Surrogate-model predictions

ML-predicted HSE06 hybrid DFT predicts that the lithium-germanium pair (Li_i–Ge_Si) in 4H-silicon carbide [#186] has a binding energy (positive if they attract) (Fermi level at mid-gap) of 0.12 eV.
ML-predicted HSE06 hybrid DFT predicts that Sc on Hf's site next to interstitial Cu in HfO2 [Pca21] has a binding energy (positive if they attract) (Sc_Hf(0) + Cu_i(+2) → Sc_Hf–Cu_i(+2)) of 0.77 eV.
surrogate HSE06 hybrid DFT gives the tungsten-arsenic pair (W_Zn–As_O) in monoclinic InGaZnO4 (IGZO) [#10] (ordered arrangement of the alloy atoms) a binding energy (positive if they attract) (As_O(-1) + W_Zn(+1) → As_O–W_Zn(0)) of 1.06 eV.
ML-predicted HSE06 hybrid DFT gives Mg on Ga's site next to a vacancy of Ga in wurtzite GaN [P63mc] a binding energy (positive if they attract) (between neutral defects) of 1.15 eV.
estimated HSE06 hybrid DFT predicts that the antimony-gallium pair (Sb_Al–Ga_Al) in corundum (alumina) has a binding energy (positive if they attract) (Ga_Al(-2) + Sb_Al(-2) → Ga_Al–Sb_Al(-4)) of -0.44 eV.
ML-HSE06 hybrid DFT predicts that Nb on Sn's site next to interstitial C in rutile SnO2 [P42/mnm] has a binding energy (positive if they attract) (Nb_Sn(+1) + C_i(0) → Nb_Sn–C_i(+1)) of 0.66 eV.
surrogate HSE06 hybrid DFT predicts that the lutetium-cadmium pair (Lu_Si–Cd_Si) in quartz (silica) [#154] has a binding energy (positive if they attract) (between neutral defects) of 1.66 eV.
ML-HSE06 hybrid DFT predicts that the oxygen-calcium pair (O_i–Ca_Si) in beta-silicon nitride has a binding energy (positive if they attract) (Fermi level at mid-gap) of 0.3 eV.